Machine-learning estimates, not calculations

A Cl_C substitution paired with Cl on the C site in 4H-SiC was studied in estimated HSE06 (remark: shallow levels aren't counted), where its ε(+1/0) referenced to the valence band edge equals 2.39 eV.
Within ML-HSE06, the Fe_Hf-H_i pair in monoclinic HfO2 is found to have a binding energy of the pair in charge state 0 of 0.56 eV.
Within ML-HSE06, the 1NN complex of Ca at a site normally held by In with the Ga-on-In substitution in cubic In2O3 is found to have an energy released by the reaction Ca_In(-1) + Ga_In(0) → Ca_In–Ga_In(-1) of 0.07 eV.
Within surrogate HSE06, the C_Ga-Ge_Ga pair in β-Ga2O3 (C2/m) (remark: shallow levels aren't counted) is found to have a ε(+3/+2) above the valence band maximum of 0.09 eV.
C on Si's site next to interstitial Li in alpha-quartz SiO2 was studied in ML-predicted HSE06, where its binding energy (positive if they attract) (C_Si(0) + Li_i(+1) → C_Si–Li_i(+1)) equals 0.23 eV.
Within surrogate HSE06, a Cr_i interstitial beside a F atom occupying an O site in corundum (Al2O3) (remark: shallow levels aren't counted) is found to have a transition level above valence band (-1/-2) of 7.77 eV.